| formula | symmetry | case | functional | remark | result |
|---|---|---|---|---|---|
| MgHf2 | I4/mmm | - | ML-DFT-r2SCAN | - | C13 58 GPa |
| AgMg2AlSe4 | I-42m | Mg on the Al site (Mg_Al) | ML-r²SCAN+rVV10 with HSE06 band edges | further charges may be stable | trap depth Ec − Et (−/0) 2.45 eV |
| CaZr2Nb12Rh13W2 | Immm | - | ML-DFT-r2SCAN | - | C_abs/V of a small sphere in water (700–1350 nm) 3.79 μm²/μm³ |
| NdAs2S6 | P42/m | - | ML-r²SCAN+rVV10 | - | effective electron mass in the c direction 0.95 m0 |
| Mg9Ga2Ir3Pt2Au2 | R3 | - | ML-DFT-r2SCAN | - | interband contribution to ε2 at 2 eV 18.3 |
| Sc2FeSi3Sn20 | P63/mmc | - | ML-DFT-r2SCAN | probably metallic, and in good metals electrons carry most of the heat | amorphous limit of the lattice thermal conductivity 0.476 W/(m·K) |
| HfBi2H | R3m | - | ML-DFT-r2SCAN | - | speed of sound (longitudinal) 2.46 km s⁻¹ |
| Ga4Si2Ru5Pt5Au4 | P4/mmm | - | ML-DFT-r2SCAN | - | resistivity–mean free path product along the worst axis 37.7 ×10⁻¹⁶ Ω m² |